Machine-learning estimates, not calculations

compound & functional & remark & work of separation [J m⁻²] \\
\hline
TiPtGe(110)/CdGeAs2(101) stack & estimated r2SCAN+rVV10 & - & 1.77 \\
TiRu(110)/Ca2PI(0001) stack & estimated r2SCAN+rVV10 & this method failed a lab check: work of separation & 0.65 \\
Ta(110) coating on Ta-terminated tungsten carbide-structured TaN(0001) & estimated r2SCAN+rVV10 & this method has passed no lab check, and failed one on pairs that react & 5.65 \\
P63/mmc PdTe(10-10) on P63/mmc GaSe(0001) & estimated r2SCAN+rVV10 & this method failed a lab check: work of separation & 0.26 \\
SrHg(100)/PtSn(10-10) stack & estimated r2SCAN+rVV10 & - & 1.75 \\
I41md NbAs(101) on R-3m PtCoO2(01-12) & estimated r2SCAN+rVV10 & - & 2.71 \\
Pm-3m YAg(111) on Fm-3m LiCl(100) & estimated r2SCAN+rVV10 & this method failed a lab check: work of separation & 0.47 \\
Pd7Se4(110)/RbAlF4(100) stack & estimated r2SCAN+rVV10 & this method failed a lab check: work of separation & 0.46 \\
YNi2(100)/K3Sb(0001) stack & estimated r2SCAN+rVV10 & this method failed a lab check: work of separation & 0.9 \\
Sr4As2O(101)/SrGeTeO6(0001) stack & estimated r2SCAN+rVV10 & - & 1.43 \\
P4/nmm SnO(001) on I4/mmm Bi2O2Se(101) & estimated r2SCAN+rVV10 & - & 0.33 \\
ZrSi(001)/Nb2O5(100) stack & estimated r2SCAN+rVV10 & this method failed a lab check: work of separation & 2.12 \\
CoSi(100)/VTc(110) stack & estimated r2SCAN+rVV10 & - & 4.6 \\
ThO2(111)/PtS(100) stack & estimated r2SCAN+rVV10 & - & 1.15 \\
Rb2HgO2(001)/LiCoO2(10-14) stack & estimated r2SCAN+rVV10 & - & 0.33 \\
TaN(10-11) (P-62m)/RbNdO2(10-14) stack & estimated r2SCAN+rVV10 & this method failed a lab check: work of separation & 1.11 \\